Surrogate-model predictions

LaRh2(100) (Fd-3m)/V(100) (Im-3m) interface | estimated r2SCAN+rVV10 | work of interfacial separation: 4.4 J/m2
LaMg3(110) (Fm-3m)/SiC(110) (F-43m) interface | estimated r2SCAN+rVV10 (remark: this method failed a lab check: work of separation) | work of interfacial separation: 2.8 J/m2
Fm-3m InTe(100) on P63/mmc Zr3Al3C5(0001) | estimated r2SCAN+rVV10 | work of interfacial separation: 1.6 J/m2
Pm-3m FeNi3(111) on P63/mmc Hf2S(10-10) | estimated r2SCAN+rVV10 | work of interfacial separation: 3.2 J/m2